Estimates, from a fitted model

For each compound: ML-estimated average volume per atom [Å³]; ML-estimated thermal conductivity [W/(cm K)]; ML-estimated indentation hardness [GPa]; ML-estimated Debye temperature [K]
Sr0.78Ca0.22FeO2 = 13.8, 0.0271, 5.9, 400
Rb2BaNi2C8O8 = 17.6, 0.0250, 3.69, 280
PbTi0.15Hf0.85O3 = 14.0, 0.0151, 5.8, 320
ZnH2Pb2Cl3O2 = 18.0, 0.0067, 1.31, 180
C7H9Br4Hg2CsO = 16.3, 0.0096, 1.01, 140
SrP2H4Co2O10 = 10.1, 0.0226, 4.81, 480
La3InSe6 = 27, 0.0081, 2.57, 230
Ho2Ni21Al6 = 12.5, 0.202, 5.8, 420
Rh2Sb2Tb = 20, 0.131, 4.00, 240
AuPt3 = 15.3, 0.53, 1.36, 220
KSmGe2O6 = 14.7, 0.0246, 6.5, 410
H2Mo2O23Te6Zn4 = 13.9, 0.0105, 3.58, 280
C2NSBr2F (P212121) = 21, 0.0124, 1.05, 140
Ba4TiRuO8 = 15.5, 0.0133, 7.4, 350
YVH5CO7 = 9.7, 0.0172, 3.25, 430
PtSe2F6 = 16.4, 0.0159, 1.95, 180